| Compound | Symmetry | Functional | E_surf [J/m2] |
|---|---|---|---|
| GdTaC2 (01-18) | R-3m | ML-r2SCAN meta-GGA | 1.4 |